Surrogate-model predictions for real and hypothetical materials (not calculations).

We ran ML-HSE06 + spin-orbit coupling on a ZnMgSe (Zn content 81.25%)/ZnSe heterostructure grown on ZnS(001) (remark: this method failed a lab check) and found that its conduction band discontinuity ΔEc (positive if higher in ZnSe) is 0.0 eV. When an AlGaN (Al content 62.5%)/In₀.₃₁₂₅Al₀.₆₂₅Ga₀.₀₆₂₅N heterostructure grown on Mg₀.₃₁₂₅Zn₀.₆₈₇₅O(10−10) is calculated with ML-HSE06 + spin-orbit coupling (remark: this method failed a lab check), the conduction band discontinuity ΔEc (positive if higher in In₀.₃₁₂₅Al₀.₆₂₅Ga₀.₀₆₂₅N) is -0.8 eV.